# Values estimated by a neural network for possibly hypothetical materials (not calculations)

Y3Cu2AuTe6 (P31m) | ML-r2SCAN | static k value: 17.2
Cd14Te9S6O7 (P-1) | ML-r2SCAN and r2SCAN+rVV10 | static k value: 16.5
RbNaSe3 (P21) | ML-r2SCAN and r2SCAN+rVV10 | static k value: 8.6
Fe2Co5Bi3O15 (P-1) | ML-r2SCANh | static k value: 18.0
ordered YIn0.25Ga0.75O3 (Cm) | ML-r2SCAN | static k value: 16.1
GaSnSbO6 (P42nm) | ML-r2SCAN and HSE06 | static k value: 11.4
BaDyAs3O7 (Pnma) | ML-r2SCAN, with HSE06's ε∞ | static k value: 10.0
NaLu2CuSe4 (R-3c) | ML-r2SCAN and r2SCAN+rVV10 | static k value: 14.1
RbLuS2 (P63/mmc) | ML-r2SCAN and r2SCAN+rVV10 | static k value: 10.5
Cr2ZrGeSe6 (Fdd2) | ML-r2SCAN | static k value: 24.5
potassium iron trifluoride (I4/mcm) | ML-r2SCAN and HSE06 | static k value: 8.2
LiBrO4·H2O (C2/c) | ML-r2SCAN | static k value: 6.33
Li2ZnTcO4 (Pc) | ML-r2SCAN+rVV10 | static k value: 10.4
Ti7VO16 (P1) | ML-r2SCAN, with HSE06's ε∞ | static k value: 45.6
KSrN (P63mc) | ML-r2SCAN+rVV10 | static k value: 13.6
BaRaCa3HgSe6 (I4mm) | ML-r2SCAN and r2SCAN+rVV10 | static k value: 17.3
Pb2YSb3S8 (C2/m) | ML-r2SCAN+rVV10 | static k value: 57.8
Ag2YAlS4 (Pmn21) | ML-r2SCAN | static k value: 9.5
ordered Ra2BaHf2.5Zr0.5O9 (P-3m1) | ML-r2SCAN | static k value: 44.0
Rb3Cr4Cu2O12 (I41/a) | ML-r2SCAN | static k value: 8.4
Sn2(PS4)Cl (Ama2) | ML-r2SCAN | static k value: 28.6
Zn3CoGa8O16 (P-4m2) | ML-r2SCAN+U and HSE06 | static k value: 10.0
BaLa2Ga2O7 (P42/mnm) | ML-r2SCAN | static k value: 23.4
Mg2TiGa4GeO11 (I4) | ML-r2SCAN | static k value: 18.7